These calculated values have been blurred a little, so none is exact

monoclinic HfO2, Al on Hf's site next to F on O's site | approximate HSE06 (remark: the host may rearrange around Al_Hf–F_O(+2)) | thermodynamic +2/+1 level above the valence band 0.07 eV
β-Ga2O3, Fe in place of one Ga atom next to Li in place of one Ga atom | approximate HSE06 | ε(-1/-2) − E_V 1.69 eV
cubic BAs (space group F-43m), nearest-neighbor pair of Si substituting for As and C on the As site | approximate HSE06 | binding energy with pair and constituents neutral -0.38 eV
monoclinic ZrO2, nearest-neighbour configuration of Y occupying one Zr site and one Al atom in place of a host Zr atom | approximate HSE06 (remark: the host may rearrange around Al_Zr–Y_Zr(0); the host may rearrange around Al_Zr(+1)) | binding energy (positive if they attract) (Al_Zr(+1) + Y_Zr(-1) → Al_Zr–Y_Zr(0)) 1.8 eV
4H-SiC, Ti on the Si sublattice with a single N interstitial as its nearest neighbour | approximate HSE06 (remark: Ti_Si–N_i can rearrange into a lower defect; N_i can rearrange into a lower defect) | complex binding energy, Ti_Si(0) + N_i(0) → Ti_Si–N_i(0) 0.67 eV
rutile TiO2, 1NN complex of H at an interstitial site with the Nb-on-Ti substitution | approximate HSE06 (remark: sensitive to the host's soft mode) | binding energy (positive if they attract) (Nb_Ti(0) + H_i(0) → Nb_Ti–H_i(0)) -0.61 eV
alpha-Al2O3 (space group R-3c), V_O vacancy beside a calcium atom occupying an aluminum site | approximate HSE06 | 0/-1 charge-state transition energy above the VBM 5.2 eV
Si-I, Pt_Si-S_Si complex | approximate HSE06 | complex binding energy for total charge +1 1.78 eV
Hf0.5Zr0.5O2 in hafnia's polar orthorhombic form, with Hf and Zr in alternate (001) planes, substitutional F on the O site paired with the Sr-on-Hf substitution at nearest-neighbour distance | approximate HSE06 (remark: the host may rearrange around F_O–Sr_Hf(+1)) | +1/-1 thermodynamic level (from VBM) 1 eV
wurtzite GaN, Be_Ga substitution next to a H interstitial | approximate HSE06 | pair binding energy (Be_Ga(-1) + H_i(+1) → Be_Ga–H_i(0)) 2.26 eV
rutile GeO2, V_O defect as a nearest neighbour of N substituting for O | approximate HSE06 | neutral-state association energy 1.28 eV
crystalline InGaZnO4, with Ga and Zn ordered in rows, Mg on Zn's site next to interstitial O | approximate HSE06 | location of ε(+2/+1) above the valence band edge 0.33 eV